Approximate values from a learned model for real and hypothetical materials (not simulated directly):

[ML-r2SCAN with HSE06 band edges] AuCu on N-terminated diamond(001) (remark: this method failed a lab check): barrier height Φ_Bn = 3.27 eV
[ML-r2SCAN with HSE06 band edges] Nb4N5/Si(110) stack, with Bi segregation (remark: this method failed a lab check): barrier height Φ_Bn = 0.39 eV
[ML-r2SCAN with HSE06 band edges] VNi2Ga/AlGaN2(0001) stack (remark: this method failed a lab check): barrier height Φ_Bn = 1.50 eV
[ML-r2SCAN with HSE06 band edges] Zr2Si/N-terminated diamond(111) stack (remark: this method failed a lab check): barrier height Φ_Bn = 1.87 eV
[ML-r2SCAN with HSE06 band edges] Pd5B2/diamond(110) stack (remark: this method failed a lab check): barrier height Φ_Bn = 4.22 eV
[ML-r2SCAN with HSE06 band edges] ZrCr2/AlN(10-10) stack (remark: this method failed a lab check): barrier height Φ_Bn = 2.54 eV
[ML-r2SCAN with HSE06 band edges] Nb2Se3/GaP(001) stack (remark: this method failed a lab check): barrier height Φ_Bn = 1.27 eV
[ML-r2SCAN with HSE06 band edges] LaGe/Ge(111) stack (remark: this method failed a lab check): barrier height Φ_Bn = 0.50 eV
[ML-r2SCAN with HSE06 band edges] MoNi4 on 4H-SiC(000-1) (remark: this method failed a lab check): barrier height Φ_Bn = 1.32 eV
[ML-r2SCAN with HSE06 band edges] NbPd3/InGaP2(110) stack (remark: this method failed a lab check): barrier height Φ_Bn = 0.82 eV
[ML-r2SCAN with HSE06 band edges] TaB/GaSb(001) stack (remark: this method failed a lab check): barrier height Φ_Bn = 0.46 eV
[ML-r2SCAN with HSE06 band edges] Cr3Si/c-BN(001) stack (remark: this method failed a lab check): barrier height Φ_Bn = 3.26 eV